Estimates, from a fitted model

Bi₀.₇Sb₁.₃Se₃ — ML-estimated maximum zone-centre phonon frequency: 202 cm⁻¹